Machine-learning estimates, not calculations

A pair made of H at an interstitial site and a substitutional Fe impurity at the Al site in sapphire (aluminum oxide) was studied in estimated HSE06, where its E_bind (neutral pair from neutral constituents, positive if bound) equals 3.04 eV.
A pair made of a substitutional I impurity at the O site and a substitutional Al impurity at the La site in A-type lanthana was studied in estimated HSE06, where its E_bind (Al_{La}[0] + I_{O}[-1] ⇌ (Al_{La}–I_{O})[-1], positive if bound) equals 1.3 eV.
A pair made of a substitutional Mg impurity at the Hf site and a substitutional Lu impurity at the Hf site in orthorhombic hafnia (space group Pca2_1) was studied in ML-estimated HSE06, where its E_bind (neutral pair from neutral constituents, positive if bound) equals 1.04 eV.
A pair made of a substitutional Sc impurity at the Si site and a substitutional Re impurity at the Si site in 4H-silicon carbide (space group P6_3mc) was studied in ML-HSE06, where its E_bind (Re_{Si}[+2] + Sc_{Si}[0] ⇌ (Re_{Si}–Sc_{Si})[+2], positive if bound) equals 1.23 eV.